Approximate values: calculated results with some random noise added.

We report the approximate PBE0 (2+/0) level relative to the valence band maximum for the B_{Al}–C_{N} center in wurtzite AlN as about 0.91 eV.
We report the approximate r2SCAN meta-GGA valence-band edge of Si0.75Ge0.25 above that of Si for the Si0.75Ge0.25/Si(001) interface (remark: the alloy is an ordered stand-in) as about 0.2 eV.
The conduction-band edge of Si0.5Ge0.5 above that of Si0.71875Ge0.25Sn0.03125 for the junction between Si0.71875Ge0.25Sn0.03125 and Si1−xGex (x = 0.5) grown on Si0.5Ge0.5(001), according to approximate HSE06 + SOC, is about 0.05 eV.
If you need the binding energy Eb for neutral pair from neutral constituents (energy released on pairing) for C on Ga's site next to C on Ga's site in wurtzite GaN (P63mc), approximate HSE06 hybrid DFT gives about 2.20 eV.
In the case of a Ru (10-13) grain boundary with interstitial O at sites 1 and 2 and substitutional O at the tight site, the segregation energy per defect from approximate r2SCAN meta-GGA is about -1.5 eV.
For the (2+/+) level's depth below the conduction band minimum for the C_{O}–C_{Si} center in α-quartz SiO2 (P3_221, No. 154), the approximate HSE06 hybrid DFT value is 6.2 eV.
The short answer is that the approximate r2SCAN meta-GGA Em (3D) for migration of the In_{C}–V_{C} pair in C (Fd-3m, No. 227, diamond-cubic, q = +1) (remark: At the highest saddle the closed shell isn't the lowest electronic state) is about 11.16 eV.
For reference, the approximate r2SCAN meta-GGA segregation energy per defect for a (10-11) grain boundary in Ru with S in hole 1 and S for its tight atom is about -1.0 eV.
This section concerns Ge on Si's site next to Mg on Si's site in α-quartz SiO2 (P3221) (remark: the host may rearrange around Ge_Si–Mg_Si(+2); the host may rearrange around Ge_Si–Mg_Si(+1)), whose (2+/+) level relative to the valence band maximum in approximate PBE0 is 0.73 eV.
For Mg_{i} diffusion in Ga2O3 (C2/m, No. 12, β-phase, q = +2), the upper bound on the 3D migration barrier expected from approximate r2SCAN meta-GGA is 0.3 eV.
Our approximate HSE06 + SOC estimate of the valence-band edge of InP above that of In0.5Al0.1875Ga0.3125As for the junction between InP and In0.5Al0.1875Ga0.3125As grown on InP(110) is about -0.5 eV.
Applied to amorphous Al0.5B0.5O0.33N0.78 on a 4H-SiC substrate (remark: a learned potential made the glass; this method failed a lab check: barrier for electrons), approximate r2SCAN with hybrid band edges gives the ΔEc (Al0.5B0.5O0.33N0.78 minus 4H-SiC) as 1.2 eV.
System: cubic GaP(110) on top of monoclinic Bi2In4S9(100); functional: approximate r2SCAN+rVV10 with HSE06 band edges; valence-band edge of GaP above that of Bi2In4S9: about 2.17 eV.
For the E_seg,min for the Ni(Co) alloy at 400 K, the approximate r2SCAN meta-GGA value is 0.06 eV.
[approximate r2SCAN meta-GGA] The ΔG_seg at grain boundaries for the Ta(F) alloy at 750 K is about -1.2 eV.
For the Em (3D) for H_{i} diffusion in BAs (F-43m, No. 216, zinc-blende, q = +1), the approximate HSE06 hybrid DFT value is 1.01 eV.
